Machine-learning estimates, not calculations

tetragonal NbAs(001) on top of tetragonal Sr₄As₂O(001)
functional: ML-r2SCAN+rVV10
remark: this method failed a lab check: work of separation
ideal work of separation: 1.6 J/m²

trigonal Ge₂As₂Te₅(0001) on top of cubic Na₂S(111)
functional: ML-r2SCAN+rVV10
ideal work of separation: 0.3 J/m²

hexagonal Cd(0001) on top of tetragonal BaMoO₄(101)
functional: ML-r2SCAN+rVV10
remark: this method failed a lab check: work of separation
ideal work of separation: 0.4 J/m²

tetragonal CuAl₂(101) on top of orthorhombic Bi₂O₂S(110)
functional: ML-r2SCAN+rVV10
remark: this method failed a lab check: work of separation
ideal work of separation: 1 J/m²

cubic TaN(100) on top of trigonal SnS₂(0001)
functional: ML-r2SCAN+rVV10
remark: this method failed a lab check: work of separation
ideal work of separation: 1.6 J/m²

WC-type MoP(0001) on top of rhombohedral BiI₃(011̄2)
functional: ML-r2SCAN+rVV10
remark: this method failed a lab check: work of separation
ideal work of separation: 2.1 J/m²

I-4 Ni3P(110) on Cmmm Nb5B6(010)
functional: ML-r2SCAN+rVV10
ideal work of separation: 4.1 J/m²

Cmcm CaPtO3(010) on Imm2 SrSi6N8(100)
functional: ML-r2SCAN+rVV10
ideal work of separation: 1.4 J/m²